Estimated by a model fitted to DFT

Task: estimate the ML-estimated r2SCAN+rVV10 result for CoAl(110) on Sn-ended Ti2SnC(0001) (211 MAX structure) (remark: this method has passed no lab check, and failed one on pairs that react).
Answer: separation work 2.68 J m⁻²

Q: What does ML-estimated r2SCAN+rVV10 give for BaMg2Bi2 (0001) deposited on Si2N2O (100)?
A: The ideal work of separation (W_sep) is 1.77 J m⁻².

Q: What does ML-estimated r2SCAN+rVV10 give for Ta2C (01-11) deposited on SnS2 (0001) (remark: this method failed a lab check: work of separation)?
A: The ideal work of separation (W_sep) is 2.48 J m⁻².

Task: estimate the ML-estimated r2SCAN+rVV10 result for Ca(001) on SiC(10−10) (4H structure) (remark: this method failed its lab check).
Answer: separation work 2.67 J m⁻²